Estimates for ideal, clean interfaces

formula  method  remark  work of separation [J/m²]
Pnma HfSi(001) on P42/nmc Nb4O5(201)  ML-r2SCAN+rVV10  -  2.1
cubic LaZn (100)/cubic CaS (100) interface  ML-r2SCAN+rVV10  this method failed a lab check: work of separation  0.88